Estimated by a model fitted to DFT

Crystal	Symmetry	System	Theory	Result
monoclinic gallium oxide	-	Be–C complex (Be<sub>i</sub>–C<sub>i</sub>)	estimated hybrid DFT (HSE06)	binding energy of the complex (isolated defects minus complex) for Be<sub>i</sub><sup>••</sup> + C<sub>i</sub><sup>••</sup> ⇌ (Be<sub>i</sub>–C<sub>i</sub>)<sup>••••</sup> -1.08 eV
IGZO	P2/m	Re–Si complex (ReIn–SiZn), long-range-ordered alloy	surrogate hybrid DFT (HSE06)	binding energy of the complex (isolated defects minus complex) for E<sub>F</sub> at the CBM 0.05 eV
hafnium silicate	I4<sub>1</sub>/amd	Mg–Mg complex (MgHf–MgHf)	surrogate hybrid DFT (HSE06)	binding energy of the complex (isolated defects minus complex) for Mg<sub>Hf</sub>′′ + Mg<sub>Hf</sub>′′ ⇌ (Mg<sub>Hf</sub>–Mg<sub>Hf</sub>)′′′′ -1.26 eV
alpha-quartz GeO2	P3121	Ca on Ge's site next to Ca on Ge's site	ML-estimated hybrid DFT (HSE06)	binding energy of the complex (isolated defects minus complex) for Ca<sub>Ge</sub>′ + Ca<sub>Ge</sub><sup>×</sup> ⇌ (Ca<sub>Ge</sub>–Ca<sub>Ge</sub>)′ 2.3 eV
α-alumina	R-3c	Hf–Ni complex (Hf<sub>Al</sub>–Ni<sub>i</sub>)	ML-hybrid DFT (HSE06)	binding energy of the complex (isolated defects minus complex) for Hf<sub>Al</sub>′′ + Ni<sub>i</sub>′ ⇌ (Hf<sub>Al</sub>–Ni<sub>i</sub>)′′′ 1.42 eV
bixbyite indium oxide	-	Ca–Hf complex (CaIn–HfIn)	ML-estimated hybrid DFT (HSE06)	binding energy of the complex (isolated defects minus complex) for Ca<sub>In</sub>′ + Hf<sub>In</sub><sup>•</sup> ⇌ (Ca<sub>In</sub>–Hf<sub>In</sub>)<sup>×</sup> 0.54 eV
zircon (ZrSiO<sub>4</sub>)	-	Al–As complex (AlZr–AsZr)	estimated hybrid DFT (HSE06)	binding energy of the complex (isolated defects minus complex) for Al<sub>Zr</sub><sup>×</sup> + As<sub>Zr</sub><sup>•</sup> ⇌ (Al<sub>Zr</sub>–As<sub>Zr</sub>)<sup>•</sup> 0.31 eV
h-BN	P63/mmc	Al on B's site next to F on N's site	surrogate hybrid DFT (HSE06)	binding energy of the complex (isolated defects minus complex) for Al<sub>B</sub><sup>×</sup> + F<sub>N</sub>′ ⇌ (Al<sub>B</sub>–F<sub>N</sub>)′ 3.26 eV